Surrogate-model predictions

Se on P's site next to Zn on Ga's site in zinc-blende GaP (F-43m) was studied in ML-predicted HSE, where its complex binding energy (energy cost of separating the pair) for neutral pair from neutral constituents equals 2.82 eV.
Within estimated HSE, a complex of Ba on the Cd site and a Cd-site vacancy in zinc-blende CdTe (remark: shallow levels aren't counted) is found to have a charge-state transition level (0/-2) referenced to the VBM of 0.68 eV.
C on O's site next to K on Ga's site in β-Ga2O3 (C2/m) was studied in estimated HSE, where its complex binding energy (energy cost of separating the pair) for C_O⁺¹ + K_Ga⁻² -> (C_O-K_Ga)⁻¹ equals 1.84 eV.
Within surrogate HSE, a complex of Al on the Zr site and B on the Hf site in HfZrO4 (Pc, no. 7) (an ordered alloy) is found to have a complex binding energy (energy cost of separating the pair) for Al_Zr⁻¹ + B_Hf⁻¹ -> (Al_Zr-B_Hf)⁻² of 0.31 eV.
Al on Hf's site next to Si on O's site in monoclinic HfO2 (P21/c) was studied in estimated HSE, where its complex binding energy (energy cost of separating the pair) for Al_Hf⁻¹ + Si_O⁻² -> (Al_Hf-Si_O)⁻³ equals 0.47 eV.
Within surrogate HSE, a complex of Ni in an interstitial position and vanadium in an interstitial position in diamond cubic Si (Fd-3m, no. 227) (remark: shallow levels aren't counted) is found to have a charge-state transition level (+2/+1) referenced to the VBM of 0.29 eV.
A vacancy of S next to interstitial Li in 2H-WS2 (P63/mmc) was studied in estimated HSE (remark: shallow levels aren't counted), where its charge-state transition level (0/-1) referenced to the VBM equals 1.41 eV.
A complex of Ge on the Si site and La on the Si site in zircon-type HfSiO4 was studied in ML-predicted HSE (remark: shallow levels aren't counted), where its charge-state transition level (+2/+1) referenced to the VBM equals 0.37 eV.
Within ML-HSE, a complex of Li on the Al site and an O-site vacancy in sapphire (Al2O3) is found to have a complex binding energy (energy cost of separating the pair) for Li_Al⁰ + V_O⁺² -> (Li_Al-V_O)⁺² of 1.29 eV.
As migration by the interstitial mechanism in SrTiO3 (I4/mcm) (tetragonal, charge -1) was studied in ML-r²SCAN, where its migration barrier equals 1.06 eV.
Within ML-estimated HSE, a complex of Be on the Si site and Mg on the Si site in alpha-quartz SiO2 (remark: shallow levels aren't counted) is found to have a charge-state transition level (-3/-4) referenced to the VBM of 5.02 eV.
Within ML-predicted HSE, Mg on W's site next to N on Se's site in 2H-WSe2 (P63/mmc) is found to have a complex binding energy (energy cost of separating the pair) for Mg_W⁰ + N_Se⁰ -> (Mg_W-N_Se)⁰ of 0.54 eV.
Within estimated HSE, a complex of Si on the Ga site and Cr in an interstitial position in zinc-blende GaAs (remark: shallow levels aren't counted) is found to have a charge-state transition level (+2/+1) referenced to the VBM of 0.55 eV.
A complex of Mn on the Al site and the N self-interstitial in w-AlN was studied in surrogate HSE (remark: shallow levels aren't counted), where its charge-state transition level (0/-1) referenced to the VBM equals 2.77 eV.
A complex of Ag on the Si site and Cl on the C site in 4H-SiC was studied in estimated HSE, where its complex binding energy (energy cost of separating the pair) for neutral pair from neutral constituents equals 6.05 eV.
Within surrogate HSE, C on Y's site next to interstitial Cl in cubic Y2O3 (Ia-3) is found to have a complex binding energy (energy cost of separating the pair) for neutral pair from neutral constituents of 3.55 eV.